Values estimated by a neural network for known or invented materials.

When C3H10Sn2Ba2Sb2 in Cmc21 is calculated with ML-r2SCAN+rVV10, the shear modulus is 9.5 GPa.

When a-Te49Ge40Ga11 is calculated with ML-r2SCAN+D3 (remark: a learned potential made the glass), the formation energy is -0.01 eV/atom.

We ran ML-DFT-r2SCAN on the crystalline TaZr–a-Al2O3 interface, with 7 interfacial O atoms per nm² (remark: a learned potential made the glass; this method failed a lab check) and found that its effective work function is 3.48 eV.

When a film of Pm-3m CsPbF3(110) on P21/c ZrO2(110) is calculated with ML-r2SCAN+rVV10 with HSE06 band edges, the valence offset (film less substrate) is 1.66 eV.

When a-Al0.65Y0.21Si0.14OxNy (N/(N+O) = 0.32) is calculated with ML-r2SCAN+rVV10 (remark: a learned potential made the glass), the Young's modulus is 150 GPa.

We ran ML-r2SCAN, quasi-harmonic to first order on AgRu2Ti3 in P4/mmm and found that its mean linear thermal expansion at 300 K by r2SCAN is 8.3 10⁻⁶/K.

We ran ML-DFT-HSE06 on a BaTe3O8(111) slab in C2/c (from the bulk band edges) and found that its ionization potential is 6.97 eV.

When MgCuGe in F-43m is calculated with ML-PBEsol with spin–orbit coupling, the resistivity at 300 K is 7.0 μΩ cm.

When PtRuNbTa in Pmmm is calculated with ML-DFT-r2SCAN, the estimated band gap is 0.00 eV.

We ran ML-DFT-r2SCAN on a dilute Ge solute in Cu in P63/mmc and found that its heat of solution from its element is 0.01 eV.

When Zn0.0625Cd0.4375Mg0.5Se/InAs on InAs0.3125Sb0.6875(001) is calculated with ML-HSE06 with spin–orbit coupling (remark: this method failed a lab check), the hole barrier from the first layer into the second is -1.06 eV.

We ran ML-r2SCAN+U on SrNi5Te4O18 in R3 and found that its bulk modulus is 137 GPa.

When P-4m2 Ga2AsP(100) [zincblende (110)]/Pnma SrTa2O6(100) is calculated with ML-r2SCAN+rVV10 (remark: this method failed a lab check), the work of separation is 1.06 J/m².

We ran ML-HSE06 with spin–orbit coupling on In0.6875Ga0.3125As0.625P0.375/AlP on InP(110) (remark: this method failed a lab check) and found that its hole barrier from the first layer into the second is 0.52 eV.

We ran ML-DFT-r2SCAN on Zr5Y4Sr in P4/mmm and found that its formation energy is 0.12 eV per atom.

When a N_Se center in Sm2SeTe2 in Immm is calculated with ML-r2SCAN with HSE06 band edges (remark: further charges may be stable; 4f levels left out), the transition level above valence band (0/-1) is 0.09 eV.

When BiInRu4Mn2 in P4/m is calculated with ML-DFT-r2SCAN, the bulk modulus is 185 GPa.

We ran ML-DFT-r2SCAN on La2CeP3IrPt2 in P3m1 and found that its formation energy is -1.43 eV per atom.

We ran ML-r2SCAN+rVV10 on amorphous Fe51Ge49 oxynitride with 61% N (remark: a learned potential made the glass) and found that its density is 4.95 g/cm³.

We ran ML-DFT-HSE06 on a Sc2Mn6S9(2-1-11) slab in P-31m (from the bulk band edges) and found that its ionization potential is 5.62 eV.

We ran ML-DFT-HSE06 on V4PS8 in R3m and found that its estimated band gap is 0.14 eV.

When a B2SO6(10-11) slab in R32 is calculated with ML-r2SCAN+rVV10, the surface energy is 0.23 J/m².

We ran ML-r2SCAN+rVV10 on amorphous ZrO2/Al2O3-doped Ta2O5 (14.8 mol% ZrO2 and 5.6 mol% Al2O3) (remark: a learned potential made the glass) and found that its formation energy is -3.08 eV/atom.

We ran ML-DFT-HSE06 on Ge on Cd's site in MgCd2ZnSe4 in I-4 (remark: further charges may be stable) and found that its transition level above valence band (+1/0) is 1.28 eV.